Machine-learning estimates, not calculations

We ran ML-r2SCAN+rVV10 on the hexagonal WC(10-10)/cubic TbHg(111) interface and found that its work of separation is 3.42 J/m2. We ran ML-r2SCAN+rVV10 on the rock-salt TbTe(100)/cubic NaCl(100) interface (remark: this method failed a lab check: work of separation) and found that its work of separation is 0.23 J/m2. When I-42d CdGeAs2(101) on P-4m2 InGaAs2(100) [zincblende (110)] is calculated with ML-r2SCAN+rVV10, the work of separation is 0.73 J/m2. When the tetragonal WSi2(110)/hexagonal Cd(10-11) interface is calculated with ML-r2SCAN+rVV10, the work of separation is 1.97 J/m2. When Pnma Sb2S3(100) on Pm-3m PbTiO3(110) is calculated with ML-r2SCAN+rVV10, the work of separation is 0.69 J/m2. We ran ML-r2SCAN+rVV10 on the cubic YbHg(110)/cubic PdCu3(111) interface and found that its work of separation is 2.71 J/m2. We ran ML-r2SCAN+rVV10 on the rock-salt KF(100)/tetragonal MgSiAs2(001) interface and found that its work of separation is 0.17 J/m2. We ran ML-r2SCAN+rVV10 on the cubic ScPt(110)/tetragonal ThOTe(001) interface (remark: this method failed a lab check: work of separation) and found that its work of separation is 0.84 J/m2. When Ag(001)/NaF(001) is calculated with ML-r2SCAN+rVV10 (remark: this method failed a lab check: a work of adhesion's change between two substrates), the work of separation is 0.35 J/m2. We ran ML-r2SCAN+rVV10 on the cubic Yb(110)/rhombohedral PtTe(0001) interface and found that its work of separation is 2.02 J/m2. We ran ML-r2SCAN+rVV10 on the tetragonal InGaP2(100) [zincblende (110)]/cubic BP(110) interface and found that its work of separation is 1.77 J/m2. We ran ML-r2SCAN+rVV10 on P63/mmc Cd(0001) on Pnma CaH2(001) (remark: this method failed a lab check: work of separation) and found that its work of separation is 0.62 J/m2.